W67Ta20Zr13 glass was studied in ML-r2SCAN (remark: a learned potential made the glass; the modulus is about 15% above a fully relaxed glass's), where its Young's modulus equals 170 GPa.
monolayer WSe2 on TaC(100) was studied in ML-r2SCAN+rVV10 with HSE06 band edges (remark: this method failed a lab check), where its electron barrier equals 0.33 eV.